Estimates, from a fitted model

For each compound: ML-estimated energy gap [eV]; ML-estimated shear modulus [GPa]; ML-estimated Debye temperature θ_D [K]; ML-estimated highest phonon frequency [meV]; ML-estimated volume per atom [Å³]
Al3B4LuO12 7.35, 95, 710, 170, 8.88
AlSb0.47As0.53 1.68, 36.7, 340, 45, 25.5
Sc2Pr4Ge3S6O9 2.90, 42.5, 360, 87, 16.86
MnBa2O4 1.39, 45.7, 340, 79, 15.75
Cu2ZnSn0.4Ge0.6S4 1.84, 32.3, 330, 48, 19.24
MgO0.9Te0.1 5.15, 89, 710, 70, 11.17
MgNa0.1Ag0.9O4 (Pnma, no. 62) 1.98, 33.8, 400, 110, 12.24
InAs0.31Sb0.69 0.12, 24.1, 220, 26, 32.2
SnAgKSe3 1.61, 10.4, 160, 30, 28.8
CsVK2S4 2.30, 7.7, 180, 61, 30.6
As0.113Ga0.84In0.16Sb0.887 (F-43m, no. 216) 0.56, 31.3, 260, 30, 28.6
Cs1.88Li0.12MnBi2S5 1.18, 15.3, 170, 41, 29.5
CuAl0.87In0.13S2 3.05, 33.4, 360, 57, 18.84
Gd4PdSe4O12 2.59, 32.6, 300, 95, 15.20
Al0.3In0.7N 2.01, 75, 480, 89, 13.65
Fe6Er4Ca3Si4O26 2.33, 65, 510, 120, 11.60